Surrogate-model predictions

surrogate r2SCAN+rVV10 predicts that I4/m Zr5Te4(100) on C2/m Pt3Si(10-1) has a work of separation of 1.68 J/m2.

surrogate r2SCAN+rVV10 gives Cu$_2$SnTe$_3$ (101) [Imm2] on Cs$_2$TeBr$_6$ (111) [Fm$\bar{3}$m] (remark: this method failed a lab check: work of separation) a work of separation of 0.26 J/m2.

surrogate r2SCAN+rVV10 gives the interface between Ca (111) and Ta$_3$N$_5$ (110) (remark: this method failed its lab check) a work of separation of 1.88 J/m2.

surrogate r2SCAN+rVV10 gives MoSi$_2$ (101) [I4/mmm] on PrHg (110) [Pm$\bar{3}$m] a work of separation of 2.57 J/m2.

surrogate r2SCAN+rVV10 predicts that Ho (10$\bar{1}$0) [P6$_3$/mmc] on SrMg (100) [Pm$\bar{3}$m] has a work of separation of 1.72 J/m2.

surrogate r2SCAN+rVV10 predicts that HfRu (110) [Pm$\bar{3}$m] on AlGaAs$_2$ (001) [P$\bar{4}$m2] [zincblende (100)] (remark: this method failed a lab check: work of separation) has a work of separation of 2.22 J/m2.

surrogate r2SCAN+rVV10 predicts that Pm-3n W(100) on Pnma Ir2Si(001) has a work of separation of 5.41 J/m2.

surrogate r2SCAN+rVV10 predicts that YIr$_2$ (111) [Fd$\bar{3}$m] on Pd$_{13}$Te$_3$ (111) [Fd$\bar{3}$m] has a work of separation of 3.81 J/m2.

surrogate r2SCAN+rVV10 gives Pd$_3$Te$_2$ (010) [Cmcm] on BiI$_3$ (01$\bar{1}$2) [R$\bar{3}$] (remark: this method failed a lab check: work of separation) a work of separation of 0.73 J/m2.

surrogate r2SCAN+rVV10 predicts that PtSi (100) [Pnma] on Ti$_3$Se$_4$ (11$\bar{2}$0) [P6$_3$/m] has a work of separation of 1.2 J/m2.

surrogate r2SCAN+rVV10 gives ErSb (100) [Fm$\bar{3}$m] on CdSe (100) [F$\bar{4}$3m] (remark: this method failed a lab check: work of separation) a work of separation of 0.95 J/m2.

surrogate r2SCAN+rVV10 gives Ta$_2$C (0001) [P$\bar{3}$m1] on MgS (100) [Fm$\bar{3}$m] (remark: this method failed a lab check: work of separation) a work of separation of 1.65 J/m2.

surrogate r2SCAN+rVV10 gives Ni$_2$Si (001) [Pnma] on TcP$_3$ (100) [Pnma] (remark: this method failed a lab check: work of separation) a work of separation of 3.19 J/m2.

surrogate r2SCAN+rVV10 predicts that C (0001) [P6$_3$/mmc] on MoO$_2$ (010) [P2$_1$/c] has a work of separation of 0.54 J/m2.

surrogate r2SCAN+rVV10 gives Pm-3m NbIr3(111) on R-3m B13C2(01-15) a work of separation of 4.44 J/m2.

surrogate r2SCAN+rVV10 gives Fd-3m Bi2Ir2O7(111) on Fd-3m LiGa(111) a work of separation of 2.23 J/m2.